Neural-network predictions for materials that may not exist (not calculations).

Compound	Space group	Functional	Electron effective mass [m_e]
Mn5In2Bi3O10F5	P2/c	ML-DFT (r2SCAN)	0.58